Estimates, from a fitted model

# ML-estimated Debye temperature [kelvin]; ML-estimated volume per atom [Å³]; ML-estimated room-temperature thermal conductivity [W/(m K)]; ML-estimated melting temperature [K]
Rb<sub>2</sub>SnI<sub>6</sub>O<sub>18</sub> 209 16.65 0.91 770
CaOs<sub>2</sub>As<sub>2</sub> 249 17.97 11.9 1800
Sc<sub>0.7</sub>Fe<sub>0.3</sub>B<sub>2</sub> 960 9.19 26.0 2500
ZnBNi<sub>3</sub> (Pm-3m) 416 10.31 31.9 1300
NdNi2Ga 262 17.35 17.9 1400
CeTa<sub>2</sub>Ni<sub>2</sub>C 293 15.25 5.7 1900
BaSr<sub>3</sub>MnS<sub>6</sub> 264 25.5 1.06 1600
Rb3Cu2SbO6 281 17.07 1.93 1300